Surrogate-model predictions

Crystal; Functional; Remark; Ideal work of separation [J/m^2]
cubic YMg (100)/tetragonal ThOS (001) stack; ML-r2SCAN+rVV10; this method failed a lab check: work of separation; 1.71
hexagonal CuS (0001)/cubic MgPd (111) stack; ML-r2SCAN+rVV10; -; 1.99